GaTiSbO6 in P42nm
functional: ML-r2SCAN shifted to the HSE06 gap
direct absorption edge (α = 10 μm⁻¹): 4.8 eV

monoclinic celsian Al2BaSi2O8
functional: ML-r²SCAN
ionic contribution to the dielectric constant: 5